orthorhombic Cu1 In6 Te1 (Amm2) | ML-DFT (r2SCAN) | crystal binding energy relative to isolated atoms: 2.62 eV atom⁻¹
orthorhombic Ba1 Cu10 Pd1 Sr2 (Pnma) | ML-DFT (r2SCAN) | crystal binding energy relative to isolated atoms: 3.56 eV atom⁻¹
tetragonal Ba1 Ge2 Rh1 Ru1 (I-4m2) | ML-DFT (r2SCAN) | crystal binding energy relative to isolated atoms: 5.01 eV atom⁻¹
tetragonal B2 Os2 Y1 (I4/mmm) | ML-DFT (r2SCAN) | crystal binding energy relative to isolated atoms: 7.06 eV atom⁻¹
monoclinic Na2 O7 Sc1 Se1 V1 (P2_1/m) | ML-DFT (r2SCAN) | crystal binding energy relative to isolated atoms: 5.06 eV atom⁻¹
tetragonal Mg2 Pt1 Re4 (I4/mmm) | ML-DFT (r2SCAN) | crystal binding energy relative to isolated atoms: 5.79 eV atom⁻¹
monoclinic Ca1 F5 Ni1 (C2/c) | ML-DFT (r2SCAN) | crystal binding energy relative to isolated atoms: 4.50 eV atom⁻¹
monoclinic Sr1 Te4 Tm2 (P2/m) | ML-DFT (r2SCAN) | crystal binding energy relative to isolated atoms: 4.52 eV atom⁻¹